Machine-learning estimates, not calculations

bulk 2H-WS2, copper on the tungsten site next to indium on the tungsten site
functional: ML-estimated HSE06
charge-neutral pair binding energy: 0.42 eV

bulk 2H-WSe2, interstitial S [-2]
functional: ML-predicted r2SCAN
diffusion barrier: 1.42 eV

wurtzite AlN, nearest-neighbour pair of the Fe_Al substitutional defect and the Li_Al substitutional defect
functional: ML-predicted HSE06
remark: shallow levels aren't counted
ε(-2/-3) − E_V: 4.64 eV

wurtzite ZnO, beryllium dopant on a zinc site next to interstitial vanadium
functional: surrogate DFT-HSE06
remark: shallow levels aren't counted
transition level above valence band (+3/+2): 1.37 eV

monoclinic ZrO2, one P atom in place of a host O atom as a nearest neighbour of the Ta_Zr substitutional defect
functional: ML-estimated HSE06
binding energy (positive if they attract) (P_O(+7) + Ta_Zr(+1) → P_O–Ta_Zr(+8)): -1 eV

4H-SiC, complex of a missing C atom and a Mn_i interstitial
functional: ML-predicted HSE06
charge-conserving binding energy for v_C(-1) + Mn_i(0) → v_C–Mn_i(-1): 3.72 eV

beta-Si3N4, C on N's site next to interstitial Na
functional: surrogate HSE06
remark: shallow levels aren't counted
transition level for +1/0 relative to the VBM: 1.2 eV

HfO2 (space group Pca21), tungsten at a hafnium site beside substitutional bromine on the oxygen sublattice
functional: surrogate HSE06
binding energy (attraction positive) for Br_O(0) + W_Hf(-3) → Br_O–W_Hf(-3): 1.84 eV

crystalline InGaZnO4, with Ga and Zn ordered in rows, Mn on In's site next to Sr on Zn's site
functional: estimated HSE06
defect-pair binding energy for Mn_In(0) + Sr_Zn(0) → Mn_In–Sr_Zn(0): 0.15 eV

bixbyite In2O3, one In atom in an interstitial position in the first coordination shell of the As-on-O substitution
functional: ML-HSE06
binding energy in the neutral charge state: 2.3 eV

Y2O3 (space group Ia-3), Cd interstitial in the +2 charge state, bixbyite
functional: ML-r2SCAN
energy barrier for diffusion (excluding formation): 0.92 eV

zinc-blende GaAs, nearest-neighbor pair of a gallium atom at an interstitial site and interstitial cobalt
functional: ML-estimated HSE06
fixed-charge binding energy for Co_i(+1) + Ga_i(+1) + e⁻ → Co_i–Ga_i(+1): 0.11 eV

α-Al2O3, interstitial Mn atom and a single O interstitial on neighbouring sites
functional: ML-estimated HSE06
fixed-charge binding energy for Mn_i(+1) + O_i(0) → Mn_i–O_i(+1): 1.46 eV

bulk 2H-MoS2, single W atom replacing Mo as a nearest neighbour of Si substituting for Mo
functional: ML-predicted HSE06
binding energy of the neutral pair: -0.17 eV

TiO2, Zn_Ti + V_Ti complex with charge -6, rutile
functional: ML-HSE06
activation energy for migration: 1.57 eV

HfZrO4 (space group Pc), As_Zr-La_Hf pair, an ordered alloy
functional: ML-estimated HSE06
remark: shallow levels aren't counted
depth of the +1/0 level below the CBM: 4.89 eV

hexagonal La2O3 (space group P-3m1), Sb replacing a La atom beside Al substituting for La
functional: estimated HSE06
binding energy (positive if they attract) (Al_La(0) + Sb_La(-2) → Al_La–Sb_La(-2)): 0.33 eV

wurtzite GaN (space group P63mc), Hf_Ga-O_N complex
functional: ML-predicted HSE06
binding energy for all-neutral constituents: -0.25 eV

zinc-blende CdTe (space group F-43m), nearest-neighbour pair of substitutional Ge on the Cd site and the S_Te substitutional defect
functional: ML-estimated HSE06
neutral-state association energy: 0.4 eV

ZnS (space group F-43m), mobile interstitial As in charge state +3, zinc-blende
functional: surrogate r2SCAN
migration enthalpy: 1.21 eV

Si, mobile interstitial Cd in the +2 charge state, diamond-cubic
functional: surrogate r2SCAN
activation energy for migration: 0.57 eV

diamond, Sc in place of one C atom next to a Sn atom occupying a C site
functional: ML-predicted HSE06
remark: shallow levels aren't counted
transition level for +1/0 relative to the VBM: 3.29 eV

rock-salt MgO, C_Mg-Hf_Mg pair
functional: ML-predicted HSE06
remark: shallow levels aren't counted
E(-2/-3) − E_VBM: 6.27 eV

GeO2 (space group P42/mnm), interstitially diffusing Ca in charge state +2, rutile
functional: ML-estimated HSE06
activation energy for migration: 0.44 eV

zinc-blende ZnSe, -1 state of As(i)
functional: ML-predicted HSE06
migration energy: 0.82 eV

α-quartz SiO2 (space group P3221), one K atom in an interstitial position in the first coordination shell of the Na interstitial
functional: estimated HSE06
binding energy (positive if they attract) (Fermi level at the conduction band's bottom): -0.07 eV

tetragonal SrTiO3, nearest-neighbour configuration of interstitial Co and the Si-on-Ti substitution
functional: ML-HSE06
binding energy, neutral complex from neutral partners: 0.18 eV

fluorite CaF2, complex of Cu on the Ca site and interstitial H
functional: ML-HSE06
binding energy (positive if they attract) (Cu_Ca(+1) + H_i(+1) → Cu_Ca–H_i(+2)): 0.33 eV

zinc-blende AlAs, substitutional Sb on the Al sublattice next to Sn in place of one Al atom
functional: estimated HSE06
remark: shallow levels aren't counted
+2/+1 level relative to the VBM: 0.95 eV

orthorhombic Si2N2O, V_O vacancy next to a H_i interstitial
functional: ML-estimated HSE06
binding energy at E_F = the conduction band's bottom: -0.27 eV

wurtzite BeO (space group P63mc), F atom occupying an O site paired with Ge in place of one Be atom
functional: ML-predicted HSE06
binding energy evaluated at the conduction band's bottom: 1.44 eV

ZrN, As_N bound to a nearest-neighbour N vacancy, rock-salt
functional: ML-r2SCAN
energy barrier for diffusion (excluding formation): 3.82 eV